Estimates, from a fitted model

Each compound, then its ML-estimated electron affinity [electron volts]
Ir2Ge3Te3: 4.40
CH6N0.85B0.15SnBr3: 3.72
NC6: 2.99
Ca1.8Mn0.2Si3O8: 1.40
Na3GeSe3: 2.49
HfZnTeSeS: 4.01
SnH5CN2Cl3 [No. 38]: 3.47
Au0.089Cu1.691Se (gold copper selenide): 4.01